Estimates from a network trained on simulations for real and hypothetical materials (not first-principles results).

compound & space group & case & method & result \\
\hline
BaReF$_8$ (barium rhenium fluoride) & P4/nmm, tetragonal & neutral missing rhenium atom, rhenium-rich environment & ML-r2SCAN & defect formation enthalpy ΔH$_f$ 12.59 eV \\
Cr6In & Cmcm & - & ML-r2SCAN & Drude plasma frequency 1.77 eV \\